Throughout this document, values are a machine-learned model's estimates of what the named functional would produce, not calculations or measurements. Some random noise has been added.

The ML-HSE06 result for the neutral complex binding energy of Cl at an interstitial site adjacent to one P atom in place of a host O atom in tetragonal SrTiO3 is 1.8 eV.
For the Fe_Mo substitutional defect and an adsorbed Zr atom in adjacent positions in the monolayer MoS2 lattice (remark: all defects neutral), the pairwise binding energy at the ML-HSE06 level of theory is 3.4 eV.
In the ML-HSE06 description of H substituting for As with a single Pt atom replacing B as its nearest neighbour in zinc-blende BAs, the pair dissociation energy (energy needed to split the neutral pair into isolated neutral defects) is 3.79 eV.
With the ML-HSE06 functional, the pairing energy (isolated neutral defects minus neutral pair, positive if bound) for Sb occupying one O site directly beside a single Sr atom replacing Al in Al2O3 (R-3c) works out to 1.6 eV.
